orthorhombic Eu₃Tl₄In₂O₁₂ in Pnma, no. 62 was studied in ML-DFT (r2SCAN), where its bulk modulus B equals 124 GPa.
Within ML-DFT (r2SCAN), the tantalum hemicarbide/InGaP₂(001) interface is found to have an interface energy of 0.8 J m-2.
Within ML-PBEsol+U, trigonal EuAlTeO₆ in P3̄1c, no. 163 (remark: without LO-TO splitting) is found to have a maximum zone-center phonon frequency (no LO-TO splitting) of 745 cm-1.
Within ML-hybrid DFT (HSE06), tetragonal MgNbGaO₆ in P4₂nm, no. 102 is found to have a predicted band gap of 2.5 eV.